Estimates, from a fitted model

For each compound: ML-estimated elastic constant c33 [GPa]; ML-estimated heat of formation [eV/atom]; ML-estimated thermal conductivity [W m⁻¹ K⁻¹]; ML-estimated average volume per atom [Å³ per atom]; ML-estimated Debye temperature Θ_D [K]
HoPS4 (holmium thiophosphate), 90 -1.21 2.04 23 270
Si2SnF10, 40 -3.09 1.18 14.4 251
CeSn2Ru2, 160 -0.52 13.7 21 234
GeMo3Se8, 65 -0.62 5.0 21 241
Ba3Co2S6, 90 -1.56 1.15 25 250
Ba(HSe)2, 30 -1.01 2.01 24 159
TlSr2BiAu4F22, 41 -1.93 0.79 16.1 170
As0.03Sb0.97, 46 -0.04 14.3 30 207
YGa3SiPt, 180 -0.72 13.5 17.8 316
Y2(CN2)3 (yttrium carbodiimide), 260 -0.83 6.7 14.4 432
HoCu2B2C, 260 -0.36 19.9 11.4 395
HoNi2As2O, 180 -1.23 10.3 14.9 291
Yb1.98Lu0.02Zn17, 150 -0.25 28.6 16.2 329
CuClF, 37 -1.25 2.24 16.5 241
MgPdO3, 240 -1.55 10.4 10.3 537
NaPrSe2, 59 -1.90 2.26 27 237
Mn4Ni3O26S9, 90 -1.54 2.62 12.6 380
LiEuF4, 130 -3.86 3.55 12.2 357
B2CFe2Ho, 290 -0.46 15.9 10.8 478
BaIF0.7H0.3 (P4/nmm, #129), 32 -2.71 1.18 29 174
AlVO4, 210 -2.80 4.45 11.5 645
YbCr2Si2, 180 -0.46 7.0 16.3 380
La1.88Sr0.12CuO4, 260 -2.94 3.08 13.8 415
ErNi2Ga2C, 210 -0.51 17.1 13.8 317